Estimates from a network trained on simulations (not calculations):

Compound	Space group	Functional	Remark	Charge-current spin polarization Pj [%]
SrV3Ni9P7 (strontium vanadium nickel phosphide)	No. 8	ML-r2SCAN meta-GGA	-	5
Sm-La-Co compound SmLa4Co8	No. 139	ML-r2SCAN meta-GGA	4f moments left out	37
Y-Ru-Ag compound Y8RuAg2	No. 12	ML-r2SCAN meta-GGA	-	10
Ba3Mn2MoO9	P-3m1	ML-r2SCAN+U	-	100
Ba-Sr-Ca-Cu compound Ba2SrCaCu	No. 187	ML-r2SCAN meta-GGA	-	-3
Ba2AlNi14GeRh	No. 38	ML-r2SCAN meta-GGA	-	41
Rb3Mn2O8 (rubidium manganese oxide)	No. 166	ML-r2SCAN+U	-	100
SnCaFe4	F-43m	ML-r2SCAN meta-GGA	-	57